Predictions of a model fitted to DFT for possibly hypothetical materials

compound  space group  method  bulk elastic modulus [GPa]
Dy3MgIn6Ni3Sn3  Pc  ML-r2SCAN  79
B2TeS2  Cc  ML-r2SCAN  64
Ti2TeS3  P-3m1  ML-r²SCAN+rVV10  36.0
SrSc2Te4  I-42d  ML-r²SCAN+rVV10  43.8
KRbPS3  C2  ML-r2SCAN  16.1
RbCeAuSe3  Cmcm  ML-r²SCAN+rVV10  33.4
Ra3Ge2Si2Se  I4cm  ML-r2SCAN  33.0
ScNd3O6  R3  ML-r2SCAN  141
Hf2TaVGe2  P-6  ML-PBEsol  168
Sc6Si2SeS3  C2/m  ML-r2SCAN  90
NiInAg2  Cmcm  ML-r2SCAN  110
LiMgTi2LuC2O3  P21/m  ML-r2SCAN  168
Zr3Cu2In  Pmmm  ML-r2SCAN  113
GdRu2As2  I4/mmm  ML-r2SCAN  131
Ca2CuN2  I4/mmm  ML-r²SCAN+rVV10  95
Cd5Si3  P4/mmm  ML-r2SCAN  62